Surrogate-model predictions

## monoclinic HfO2, Mn substituting for Hf and Si substituting for Hf on neighbouring sites
surrogate HSE06 results
remark: shallow levels aren't counted
CBM-referenced depth of ε(+2/+1): 5.07 eV